TiMn5Ga2 intermetallic (Immm)
functional: ML-DFT (r2SCAN)
plasma frequency: 2.63 eV

amorphous Ta0.64Si0.28Al0.08O2.28
functional: ML-r²SCAN with HSE06's shift
remark: a learned potential made the glass; this method failed a lab check
estimated Tauc gap: 4.90 eV

O2 Se1 Y2 (P4/nmm)
functional: ML-r²SCAN+rVV10
mean lattice thermal conductivity with one isotope of each element at 300 K by the Boltzmann equation in r2SCAN: 11.0 W/(m K)

Mg2PtO4 (magnesium platinum oxide) (P4122), (110) facet
functional: ML-DFT (r2SCAN)
surface energy: 1.66 J/m²